Estimates from a network trained on simulations for materials that may not exist (not calculations):

## amorphous (Hf0.72Ge0.28)O2
ML-r2SCAN meta-GGA results
remark: a learned potential made the glass
dielectric constant κ (static): 15.3

## Cu6W9Se16 (space group Pm), (122) surface
ML-r2SCAN meta-GGA results
electron work function: 4.97 eV

## (100)-oriented tetragonal As5 Au15 K4 Rb6 Sr10 surface (space group No. 99)
ML-r2SCAN+rVV10 results
ionization potential: 2.90 eV

## In0.6875Ga0.3125P/AlAs0.6875P0.3125 interface on a (001) GaAs substrate
ML-HSE06+SOC results
remark: this method failed a lab check
valence-band offset (In0.6875Ga0.3125P minus AlAs0.6875P0.3125): 0.25 eV

## Ba6Ge2NH (space group P21/c), (012) surface
ML-r2SCAN meta-GGA results
ionization potential: 2.11 eV

## orthorhombic Cu2GeTe3(010) grown on rhombohedral Ti2O3(01-12)
ML-r2SCAN+rVV10 results
remark: this method failed a lab check
work of separation (WoS): 0.84 J/m^2

## triclinic As3 O6 Y1 (space group No. 2)
ML-r2SCAN meta-GGA results
ΔEf: -1.97 eV/atom

## (001)-oriented orthorhombic Pt7 Se4 surface (space group No. 18)
ML-BEEF-vdW, on RPBE's structures results
ΔE_ads of H* (DFT, BEEF-vdW): -0.22 eV